Surrogate-model predictions for possibly hypothetical materials (not simulated directly):

Ba2ZnRu3Pt9W (space group Cmmm, no. 65); ML-r2SCAN meta-GGA; permittivity at 633 nm (ε2) 29
YCoGe2 (space group Cmcm, no. 63); ML-r2SCAN meta-GGA; permittivity at 633 nm (ε2) 11
Sr14GaAg21Sn28Sb7 (space group Imm2); ML-r2SCAN meta-GGA; permittivity at 633 nm (ε2) 20
Si18Ni3Sn6Ir16Pd (space group P4mm, no. 99); ML-r2SCAN meta-GGA; permittivity at 633 nm (ε2) 16
YCu5Ge4Pt2Rh2 (space group P-3m1, no. 164); ML-r2SCAN meta-GGA; permittivity at 633 nm (ε2) 17
Hf2SnC (space group P6_3/mmc, no. 194); ML-r2SCAN meta-GGA; permittivity at 633 nm (ε2) 16
Pt2HfZr2 (space group I4/mmm); ML-r2SCAN meta-GGA; permittivity at 633 nm (ε2) 23
Ba2Ti (space group C2/m); ML-r2SCAN+rVV10; permittivity at 633 nm (ε2) 13
Pd3C (space group Pnma, no. 62); ML-r2SCAN meta-GGA; permittivity at 633 nm (ε2) 19
Sr3Rh2Zn (space group R-3c, no. 167); ML-r2SCAN meta-GGA; permittivity at 633 nm (ε2) 12
Sr4Cr2B2AuS6 (space group P4/mmm); ML-r2SCAN+rVV10; permittivity at 633 nm (ε2) 3
InGaPd6 (space group P63/mmc); ML-r2SCAN meta-GGA; permittivity at 633 nm (ε2) 27
AuHf4 (space group Ccce, no. 68); ML-r2SCAN meta-GGA; permittivity at 633 nm (ε2) 24
Y2CoNiAl4 (space group Amm2); ML-r2SCAN meta-GGA; permittivity at 633 nm (ε2) 20
VAg5Si2 (space group R-3m, no. 166); ML-r2SCAN meta-GGA; permittivity at 633 nm (ε2) 23
Y5AuAl4 (space group P4/mmm); ML-r2SCAN meta-GGA; permittivity at 633 nm (ε2) 28
Ca3Fe4Zn4 (space group Immm, no. 71); ML-r2SCAN meta-GGA; permittivity at 633 nm (ε2) 18
Sr3Sc3Zn6Ga4Pd2 (space group R-3m, no. 166); ML-r2SCAN meta-GGA; permittivity at 633 nm (ε2) 18
Dy2Pd3GaAs4 (space group P4/mmm, no. 123); ML-r2SCAN meta-GGA; permittivity at 633 nm (ε2) 19
Ni8Pd2Cu (space group P-1, no. 2); ML-r2SCAN meta-GGA; permittivity at 633 nm (ε2) 21
Cr3AsN2 (space group P6_3/mmc, no. 194); ML-r2SCAN meta-GGA; permittivity at 633 nm (ε2) 19
Zn3Ru4Al (space group P4/mmm, no. 123); ML-r2SCAN meta-GGA; permittivity at 633 nm (ε2) 9
AlCrFe6Si4Mo4 (space group P-42m, no. 111); ML-r2SCAN meta-GGA; permittivity at 633 nm (ε2) 34
Al4GeAsPd16 (space group P3m1, no. 156); ML-r2SCAN meta-GGA; permittivity at 633 nm (ε2) 26
RePt2Zn8 (space group C2/m, no. 12); ML-r2SCAN meta-GGA; permittivity at 633 nm (ε2) 22
ScPtSi (space group P6_3mc, no. 186); ML-r2SCAN meta-GGA; permittivity at 633 nm (ε2) 12
Ba3Cu2Pd2Sb4 (space group P-3m1, no. 164); ML-r2SCAN+rVV10; permittivity at 633 nm (ε2) 10
TiAs6Ge5 (space group Cmmm, no. 65); ML-r2SCAN meta-GGA; permittivity at 633 nm (ε2) 30
Mg3Zn2In (space group P4/mmm); ML-r2SCAN meta-GGA; permittivity at 633 nm (ε2) 14
Hf2NbPd (space group P4/mmm, no. 123); ML-r2SCAN meta-GGA; permittivity at 633 nm (ε2) 21
Sr4LuTa3N8 (space group I-4, no. 82); ML-r2SCAN meta-GGA; permittivity at 633 nm (ε2) 1
Mn3ScO (space group Pm-3m); ML-r2SCAN meta-GGA; permittivity at 633 nm (ε2) 15